Predictions of a model fitted to DFT for known or invented materials (not first-principles results):

[ML-HSE06] Ca3Sb3Mo6Pt3O34 (P2/c): high-frequency relative permittivity = 4.84
[ML-r2SCAN+rVV10] Ta0.58Sr0.16K0.14Zr0.12O1.92 glass (remark: a learned potential made the glass): tensile modulus = 74 GPa
[ML-r2SCAN+rVV10] BO3PSr3 (P6_3/mmc, No. 194): Tr(κL)/3 of the isotopically pure material at 300 K (BTE, r2SCAN functional) = 3.4 W/m·K
[ML-r2SCAN+rVV10] Y0.64Zr0.2Bi0.16O1.6 glass (remark: a learned potential made the glass): tensile modulus = 102 GPa